Machine-learning estimates, not calculations

Q: What does surrogate DFT-HSE06 give for the potassium–tellurium complex (K(Hf)–Te(O)) in monoclinic hafnium oxide?
A: The binding energy (positive if they attract) (K_Hf(-1) + Te_O(+4) → K_Hf–Te_O(+3)) is 4.67 eV.